Estimates for ideal, clean interfaces

rock-salt TbAs (100)/orthorhombic IrGe (001) | ML-predicted r2SCAN+rVV10 | work of separation: 1.7 J m-2
monoclinic TiS₃ (001)/cubic SrF₂ (110) | ML-predicted r2SCAN+rVV10 | work of separation: 0.3 J m-2
cubic LuNiSb (100)/cubic PbTe (100) | ML-predicted r2SCAN+rVV10 | work of separation: 1.6 J m-2
orthorhombic Pd₃S (110)/hexagonal MgB₂ (10-11) | ML-predicted r2SCAN+rVV10 | work of separation: 2.7 J m-2
P63mc Ru7B3(10-10) on Fm-3m Cu(111) | ML-predicted r2SCAN+rVV10 | work of separation: 3.6 J m-2
orthorhombic RuB₂ (100)/monoclinic MoO₂ (10-1) | ML-predicted r2SCAN+rVV10 | work of separation: 2.5 J m-2
orthorhombic Cu₂SnTe₃ (121)/hexagonal Cr₂AlC (0001) | ML-predicted r2SCAN+rVV10 | work of separation: 2.6 J m-2
fcc Co (100)/tetragonal Ca₄As₂O (001) | ML-predicted r2SCAN+rVV10 (remark: this method failed a lab check: work of separation) | work of separation: 1.4 J m-2
monoclinic HfO₂ (10-1)/tetragonal BaTe₂ (112) | ML-predicted r2SCAN+rVV10 | work of separation: 1 J m-2
tetragonal Hf₃Ge (110)/orthorhombic CaTiO₃ (001) | ML-predicted r2SCAN+rVV10 (remark: this method failed a lab check: work of separation) | work of separation: 2.7 J m-2
cubic ZrB₁₂ (100)/trigonal BaMg₂As₂ (0001) | ML-predicted r2SCAN+rVV10 (remark: this method failed a lab check: work of separation) | work of separation: 1.8 J m-2
Fd-3m LaRu2(111) on Fm-3m ZrO2(111) | ML-predicted r2SCAN+rVV10 (remark: this method failed a lab check: work of separation) | work of separation: 1.4 J m-2
rock-salt InTe (100)/cubic LuNiSb (100) | ML-predicted r2SCAN+rVV10 (remark: this method failed a lab check: work of separation) | work of separation: 1.7 J m-2
hexagonal Pd₂Ge (10-10)/CsCl-type SmRh (110) | ML-predicted r2SCAN+rVV10 | work of separation: 2.9 J m-2
YPO₄ (100) covered by Rh (111) | ML-predicted r2SCAN+rVV10 (remark: this method failed a lab check: a work of adhesion's change between two substrates) | work of separation: 0.9 J m-2
Pnma PdSi(011) on Cmc21 Zn2PN3(100) | ML-predicted r2SCAN+rVV10 (remark: this method failed a lab check: work of separation) | work of separation: 1.8 J m-2
tetragonal Zr₂Ni (110)/rhombohedral ZnTiO₃ (0001) | ML-predicted r2SCAN+rVV10 (remark: this method failed a lab check: work of separation) | work of separation: 3.9 J m-2
Fm-3m Cs2ZrCl6(110) on R-3m Sr3P2O8(01-12) | ML-predicted r2SCAN+rVV10 | work of separation: 0.4 J m-2
hexagonal Tc (10-10)/β-Ta₂N (10-10) | ML-predicted r2SCAN+rVV10 | work of separation: 4.5 J m-2
Sc₂Si₂O₇ (110) covered by Na (110) | ML-predicted r2SCAN+rVV10 (remark: this method failed a lab check: a work of adhesion's change between two substrates) | work of separation: 0.5 J m-2
bcc Mo (100)/monoclinic BaBiO₃ (001) | ML-predicted r2SCAN+rVV10 (remark: this method failed a lab check: work of separation) | work of separation: 3.3 J m-2
P-3m1 PtTe2(0001) on R-3m RbSmS2(11-20) | ML-predicted r2SCAN+rVV10 (remark: this method failed a lab check: work of separation) | work of separation: 0.4 J m-2
cubic LaB₆ (111)/rhombohedral InSe (0001) | ML-predicted r2SCAN+rVV10 (remark: this method failed a lab check: work of separation) | work of separation: 0.4 J m-2
I41/amd Mo2N(100) on Imma BaAg2(011) | ML-predicted r2SCAN+rVV10 | work of separation: 1.7 J m-2